compound & symmetry & system & method & remark & result \\
\hline
Nb$_{2}$Mn$_{12}$P$_{7}$ & P$\bar{6}$ & - & ML-r2SCAN, quasi-harmonic to first order & - & direction-averaged linear expansion coefficient α$_{L}$(300 K) computed with the r2SCAN functional 12.8 10⁻⁶/K \\
BaMgGe & P4/nmm & pair of Ba_Mg and Mg_Ba antisite defects, charge: 0 & ML-DFT-r2SCAN & - & energy cost of swapping two nearby atoms 2.87 eV \\
ordered Li$_{2}$Ca$_{2}$NbAl$_{1.5}$Ga$_{1.5}$O$_{8}$ & P$\bar{4}$2m & - & ML-DFT-r2SCAN & - & electronic part of the relative permittivity (ε$_{el}$) 4.68 \\
Ca$_{5}$LaPd$_{6}$ & Cmmm & - & ML-DFT-r2SCAN & - & plasma frequency 3.93 eV \\
Pt$_{3}$HfSe$_{8}$ & P$\bar{3}$m1 & - & ML-r2SCAN+rVV10 & - & G 25.0 GPa \\
Mo$_{8}$Si$_{15}$As & P4mm & (1 0 0) slab & ML-DFT-PBEsol & - & E$_{surf}$ 2.28 J/m² \\
solid solution of sulfur in iridium at a temperature of 450 K & - & - & ML-DFT-r2SCAN & - & ΔG$_{seg}$ (bulk → GB) -1.92 eV \\
Cs$_{2}$HgAsI$_{6}$ & P3m1 & - & ML-r2SCAN+rVV10 & - & predicted energy gap 0.24 eV \\
CsHgP & C2/m & - & ML-DFT-HSE06 & - & predicted energy gap 1.13 eV \\
Ti2Pd on Si(111) & - & - & ML-r2SCAN with HSE06 band edges & this method failed a lab check & n-type SBH 0.31 eV \\
a-As$_{0.39}$Te$_{0.38}$Se$_{0.23}$ & - & - & ML-DFT-r2SCAN & a learned potential made the glass & total dielectric constant (electronic + ionic) 19.5 \\
LaEuTe4Pb2 & P-1 & - & ML-DFT-r2SCAN & - & electron effective mass m* 0.72 m_0 \\
amorphous Hf0.6Ga0.4O1.8 on AlGaAs2 & - & - & ML-r2SCAN with hybrid band edges & a learned potential made the glass; this method failed a lab check & conduction band offset (CBO, Hf$_{0.6}$Ga$_{0.4}$O$_{1.8}$ minus AlGaAs$_{2}$) 0.74 eV \\
Zr$_{3}$Sc$_{15}$Ti$_{2}$Se$_{27}$ & P$\bar{4}$2$_{1}$m & (1 0 0) slab & ML-RPBE & - & DFT (RPBE) adsorption energy for N* -0.53 eV \\
Ca$_{2}$La$_{8}$Mg$_{2}$Co$_{11}$ & R$\bar{3}$m & - & ML-DFT-r2SCAN & - & predicted energy gap 0.00 eV \\
film of Bi(0001) on ZnGa$_{2}$O$_{4}$(001) & - & - & ML-r2SCAN+rVV10 with HSE06 band edges & - & n-type SBH 1.04 eV \\